# Values estimated by a neural network (not calculations)

formula	symmetry	functional	remark	result
Na$_2$Cr$_2$SbS$_6$	C2/m, #12	ML-DFT-r2SCAN	-	static permittivity 13.5
iridium tantalum oxide IrTaO$_5$	P2$_1$/c, #14	ML-r²SCAN+rVV10	-	estimated band gap 0.00 eV
Sn$_3$Cr on top of Al$_2$O$_3$	-	ML-DFT-r2SCAN	a learned potential made the glass; this method failed a lab check	effective work function 4.25 eV
radium hafnium nitride RaHfN$_2$	P4/nmm, #129	ML-DFT-r2SCAN	-	bulk modulus 107 GPa